Gd2Mo2N3 (C2/m, monoclinic) by ML-r2SCAN -> abs((N_↑ − N_↓)/(N_↑ + N_↓)) at EF 0.5 %